Approximate values from a learned model for known or invented materials

formula  space group  theory  ΔHf [eV atom⁻¹]
Zr2Se2S  Fddd  ML-DFT (r2SCAN)  -1.68